Machine-learning estimates, not calculations

With ML-predicted r²SCAN+rVV10, we obtain for cubic AlAs(110)/tetragonal ZnGeP2(101) a work per unit area to separate the interface into two free surfaces of 1.03 J m⁻².